Estimates for ideal, clean interfaces

Formula, Functional, Remark, Work of separation W_sep [J/m2]
monoclinic YTaO4(010) covered by hexagonal Ti(10-11), surrogate r2SCAN+rVV10, this method failed a lab check: work of separation, 2
P213 FeSi(100) on F-43m ZnSe(110), surrogate r2SCAN+rVV10, -, 1.25